| compound | symmetry | case | method | remark | result |
|---|---|---|---|---|---|
| 81.7SiO2-14.8Al2O3-3.6P2O5 glass (mol%) | - | - | ML-DFT-r2SCAN | a learned potential made the glass | total dielectric constant (electronic + ionic) 4.4 |
| Ta2Mo3Si10 | Cmce | (120) surface | ML-DFT-r2SCAN | - | surface energy per unit area 2.1 J m⁻² |
| triclinic V4O13As2 | P1 | - | ML-DFT-r2SCAN | - | clamped-ion permittivity ε∞ computed with the r2SCAN functional 5.2 |
| orthorhombic CdSr3B2O7 | Pmmm | temp. 300 K | ML-DFT-r2SCAN | - | kL (no isotope scattering) 2.4 W/mK |
| Cu(F) alloy at 850 K | - | - | ML-DFT-r2SCAN | - | grain boundary segregation free energy -0.9 eV |
| MgAlInSiAs4 | Fmm2 | - | ML-r2SCAN+rVV10, quasi-harmonic to first order | - | αV/3 at 300 K (r2SCAN) 5 ppm/K |
| trigonal Mo2WSe4S2 | P3m1 | - | ML-DFT-r2SCAN | - | clamped-ion permittivity ε∞ computed with the r2SCAN functional 12 |
| Ti3VZn2 | P4/mmm | (111) surface | an ML model of the study of adsorption in HSE06 (starting from r2SCAN's structures) | - | H adsorption energy (HSE06) -1.2 eV |
| Sn (101)/1L-arsenene contact | - | - | ML-r2SCAN+rVV10 | - | unrelaxed work of adhesion 0.4 J m⁻² |
| rhombohedral Be6BCl3F12 | R-3m | missing fluorine atom (V_F) | ML-r2SCAN with HSE06 band edges | further charges may be stable | acceptor ionization energy (-/0) 5.3 eV |
| two-layer NiSeO3 | - | - | ML-r2SCAN+rVV10 | this method failed a lab check | interlayer separation energy 0.34 J m⁻² |
| SrWO4 | I41/a | neutral W vacancy, W-rich | ML-DFT-r2SCAN | - | E_form 13.4 eV |
| Mg19Te81 glass | - | - | ML-r2SCAN with HSE06's shift | a learned potential made the glass; this method failed a lab check | estimated Tauc bandgap Eg 0.8 eV |
| CaW6Se8 | R-3 | - | ML-DFT-r2SCAN | - | estimated energy band gap 0.0 eV |
| Lu3Y5O12 | R3 | temperature: 300 | ML-DFT-r2SCAN | - | average lattice thermal conductivity κL at 300 K without isotope scattering (Boltzmann transport equation, r2SCAN) 10 W/mK |
| La2SiO5 (010) [P2_1/c]/SnO2 (110) [P4_2/mnm] stack, fit 3 | - | - | ML-r2SCAN+rVV10 | this method failed a lab check | work of interfacial separation 1.3 J m⁻² |